Calculated results with some random noise added

## α-Al2O3 (R-3c), Ge on Al's site next to a vacancy of Al
approximate HSE results
remark: Ge_Al–v_Al(-4) may not be converged; Ge_Al–v_Al can rearrange into a lower defect; v_Al can rearrange into a lower defect
binding energy E_b for Ge(Al)¹⁻ + V(Al)³⁻ -> (Ge(Al)–V(Al))⁴⁻ (> 0 is attractive): -0.77 eV

## tetragonal rutile SnO₂, nitrogen at the oxygen position paired with tantalum at the tin position
approximate HSE results
binding energy E_b for neutral pair from neutral constituents (> 0 is attractive): 1.32 eV

## HfZrO₄ (Pc), strontium at the hafnium position paired with tungsten at the hafnium position, ordered alloy
approximate HSE results
remark: the host may rearrange around Sr_Hf–W_Hf(+2)
binding energy E_b for Sr(Hf)⁰ + W(Hf)²⁺ -> (Sr(Hf)–W(Hf))²⁺ (> 0 is attractive): 0.52 eV

## α-quartz SiO₂ (P3₂21), fluorine at the oxygen position paired with germanium at the silicon position
approximate HSE results
binding energy E_b for F(O)¹⁺ + Ge(Si)⁰ -> (F(O)–Ge(Si))¹⁺ (> 0 is attractive): 0.45 eV

## InGaZnO₄ (P2/m), nitrogen at the oxygen position paired with a gallium-site vacancy, ordered alloy
approximate HSE results
remark: the host may rearrange around N_O–v_Ga(+4); N_O–v_Ga(+4) may not be converged; N_O(+5) may not be converged; the host may rearrange around v_Ga(0); v_Ga can rearrange into a lower defect
binding energy E_b for Fermi level at the valence band maximum (> 0 is attractive): 5.52 eV

## wurtzite ZnO (P63mc), Cu on Zn's site next to Sn on Zn's site
approximate HSE results
binding energy E_b for neutral pair from neutral constituents (> 0 is attractive): 0.98 eV

## wurtzite AlN (P63mc), Hf on Al's site next to Mg on Al's site
approximate HSE results
binding energy E_b for Hf(Al)¹⁺ + Mg(Al)⁰ -> (Hf(Al)–Mg(Al))¹⁺ (> 0 is attractive): 0.37 eV

## 4H-SiC, magnesium at the silicon position paired with titanium at the silicon position
approximate HSE results
binding energy E_b for Mg(Si)¹⁺ + Ti(Si)⁰ -> (Mg(Si)–Ti(Si))¹⁺ (> 0 is attractive): -0.13 eV

## β-Si₃N₄ (P6₃/m), aluminum at the silicon position paired with magnesium at the silicon position
approximate HSE results
binding energy E_b for Al(Si)⁰ + Mg(Si)¹⁻ -> (Al(Si)–Mg(Si))¹⁻ (> 0 is attractive): 0.35 eV

## hexagonal La2O3 (P-3m1), Zr on La's site next to interstitial H
approximate HSE results
binding energy E_b for Zr(La)¹⁺ + Hᵢ¹⁺ -> (Zr(La)–Hᵢ)²⁺ (> 0 is attractive): 0.67 eV

## zinc-blende GaP (F-43m), Mg on Ga's site next to Mg on Ga's site
approximate HSE results
binding energy E_b for neutral pair from neutral constituents (> 0 is attractive): 0.02 eV

## zinc-blende SiGe (F-43m), C on Si's site next to interstitial H, an ordered alloy
approximate HSE results
remark: C_Si–H_i can rearrange into a lower defect; C_Si(0) can rearrange into a lower defect
binding energy E_b for neutral pair from neutral constituents (> 0 is attractive): 1.76 eV